Formula; Method; Remark; Electron barrier [eV]
film of orthorhombic TiSi (001) on trigonal Te (10-10); ML-r2SCAN+rVV10 with HSE06 band edges; this method failed a lab check; 0.32
Fd-3m Ti2C(100) on Pnma YF3(010); ML-r2SCAN+rVV10 with HSE06 band edges; this method failed a lab check; 2.79
film of NaTl-type LiGa (100) on cubic BaO (100); ML-r2SCAN+rVV10 with HSE06 band edges; this method failed a lab check; 0.49
film of tetragonal Ta2B (001) on rhombohedral Bi2GeTe4 (0001); ML-r2SCAN+rVV10 with HSE06 band edges; this method failed a lab check; -0.37
film of hexagonal Zr5Si3 (10-10) on cubic ZnSe (110), coincidence cell 2; ML-r2SCAN+rVV10 with HSE06 band edges; this method failed a lab check; 0.48
film of α-Al (111) on orthorhombic OsP2 (101); ML-r2SCAN+rVV10 with HSE06 band edges; this method failed a lab check; 0.65
film of hexagonal NiSb (10-11) on orthorhombic antiperovskite Sr3SiO (010); ML-r2SCAN+rVV10 with HSE06 band edges; this method failed a lab check; 0.85
film of CsCl-type TmTl (100) on tetragonal CuAlS2 (110); ML-r2SCAN+rVV10 with HSE06 band edges; "this method failed a lab check; 4f levels left out"; 1.17
Im-3m W(100) on C2/c GdNbO4(010); ML-r2SCAN+rVV10 with HSE06 band edges; "this method failed a lab check; 4f levels left out"; 0.81
film of hexagonal YGa2 (11-20) on tetragonal Ca2ZnN2 (001); ML-r2SCAN+rVV10 with HSE06 band edges; this method failed a lab check; 0.82
film of cubic ScSb (100) on cubic RbH (100); ML-r2SCAN+rVV10 with HSE06 band edges; this method failed a lab check; 0.89
film of orthorhombic YSi (010) on rhombohedral KDyS2 (10-14), coincidence cell 2; ML-r2SCAN+rVV10 with HSE06 band edges; "this method failed a lab check; 4f levels left out"; 0.35
film of rhombohedral PdCoO2 (01-12) on monoclinic Al2O3 (100); ML-r2SCAN+rVV10 with HSE06 band edges; this method failed a lab check; 3.22
film of tetragonal ZrH2 (112) on cubic K2Se (111); ML-r2SCAN+rVV10 with HSE06 band edges; this method failed a lab check; 0.06
film of orthorhombic IrSi (010) on cubic BP (110); ML-r2SCAN+rVV10 with HSE06 band edges; this method failed a lab check; 1.41
film of trigonal Ti2O (10-10) on monoclinic As2Se3 (010); ML-r2SCAN+rVV10 with HSE06 band edges; this method failed a lab check; 1.26